# Surrogate-model predictions for known or invented materials (not calculations)

With ML-r2SCAN with HSE06 band edges, we obtain for the point defect La(Sr) in K2Sr3Y2Se2O13 (space group C2/m) (in the growth that favours it most) (remark: further charges may be stable) a defect formation enthalpy with the Fermi energy at midgap of 0.06 eV.